Surrogate-model predictions

Formula; Symmetry; Case; Method; Remark; Result
zinc-blende ZnS; F-43m; In on Zn's site next to Mg on Zn's site; estimated HSE06; shallow levels aren't counted; E_C − ε(+1/0) 0.17 eV
diamond; -; nearest-neighbor pair of sulfur at a carbon site and chlorine replacing a carbon atom; estimated HSE06; shallow levels aren't counted; E_C − ε(+3/+2) 4.36 eV
wurtzite GaN; -; complex of the Ga monovacancy and a single Cl interstitial at nearest-neighbour separation; ML-estimated HSE06; shallow levels aren't counted; 0/-1 thermodynamic level below the CBM 1.75 eV
alpha-quartz SiO2; P3221; Ge on Si's site next to Y on Si's site; ML-estimated HSE06; shallow levels aren't counted; transition level below conduction band (0/-1) 5.69 eV
HfO2; Pca21; extra Cr atom between lattice sites paired with Y substituting for Hf at nearest-neighbour distance; ML-predicted HSE06; shallow levels aren't counted; +3/+2 level below the conduction band minimum 4.68 eV
zinc-blende CdTe; F-43m; F_Te-Cr_i complex; ML-estimated HSE06; shallow levels aren't counted; 0/-1 thermodynamic level below the CBM 0.14 eV
hexagonal La2O3; -; 1NN complex of Ag at a site normally held by La with substitutional Ag on the La site; ML-HSE06; shallow levels aren't counted; CBM-referenced depth of ε(+1/0) 5 eV
zincite (ZnO); -; C_O-In_Zn complex; estimated HSE06; shallow levels aren't counted; ε(+3/+1) measured down from the conduction band edge 2.23 eV
w-AlN; -; complex of substitutional Ge on the Al site and Sb on the Al sublattice at nearest-neighbour separation; estimated HSE06; shallow levels aren't counted; transition level below conduction band (+3/+1) 2.6 eV
2H-WS2; -; nearest-neighbour configuration of Ga on the W sublattice and Na at an interstitial site; estimated HSE06; shallow levels aren't counted; charge transition level (0/-1) below the conduction band minimum 1.33 eV
alpha-Al2O3; -; C_O-Ta_Al pair; ML-predicted HSE06; shallow levels aren't counted; transition level below conduction band (-1/-2) 1.09 eV
β-Ga2O3; C2/m; Al at a site normally held by Ga adjacent to substitutional N on the O site; estimated HSE06; shallow levels aren't counted; transition level below conduction band (+2/+1) 3.13 eV
rhombohedral LaAlO3; -; Sn_La substitutional defect adjacent to a vacant O site; ML-estimated HSE06; shallow levels aren't counted; distance of the 0/-1 level below the conduction band 1.24 eV